Estimated by a model fitted to DFT

Crystal; Method; Remark; Ideal work of separation [J m-2]
HfIr3(111) [Pm-3m]/HfW2(111) [Fd-3m] interface; estimated r2SCAN+rVV10; -; 6.02
Mo5Ge3(101) [I4/mcm]/SrAg5(11-21) [P6/mmm] interface; estimated r2SCAN+rVV10; -; 2.53
sinoite-type Si2N2O(010) covered by Tl(0001); estimated r2SCAN+rVV10; this method failed its lab check; 0.76
Ru(0001) [P63/mmc]/AgGaSe2(101) [I-42d] interface; estimated r2SCAN+rVV10; this method failed a lab check: work of separation; 2.03
NdGa2(10-12) [P6/mmm]/Zr2Si(101) [I4/mcm] interface; estimated r2SCAN+rVV10; -; 2.67
TaS3(10-1) [P21/m]/ScB2(10-11) [P6/mmm] interface; estimated r2SCAN+rVV10; -; 1.31
C2/c BiVO4(11-1) on P-3m1 SnSe2(0001); estimated r2SCAN+rVV10; -; 0.3
ZrSi2(010) [Cmcm]/Al2O3(11-23) [R-3c] interface; estimated r2SCAN+rVV10; this method failed a lab check: work of separation; 2.1
P21/m ZrTe3(001) on Pnma CaZrO3(001); estimated r2SCAN+rVV10; this method failed a lab check: work of separation; 0.43
TbAsO4(100) [I41/amd]/Rb2SnCl6(111) [Fm-3m] interface; estimated r2SCAN+rVV10; -; 0.49
WTe2(001) [Pmn21]/Co2B(211) [I4/mcm] interface; estimated r2SCAN+rVV10; -; 1.26
Pmmn Cu3Al(021) on Fd-3m C(111); estimated r2SCAN+rVV10; this method failed a lab check: work of separation; 4.25
YZn(100) [Pm-3m]/LaSn3(100) [Pm-3m] interface; estimated r2SCAN+rVV10; -; 2.56
Cmcm Nb2B3(010) on F-43m LiZnN(110); estimated r2SCAN+rVV10; this method failed a lab check: work of separation; 3.39
Ti2C(110) [Fd-3m]/ZrO2(001) [P42/nmc] interface; estimated r2SCAN+rVV10; this method failed a lab check: work of separation; 2.26
CdS(110) [F-43m]/NaYS2(10-14) [R-3m] interface; estimated r2SCAN+rVV10; -; 0.67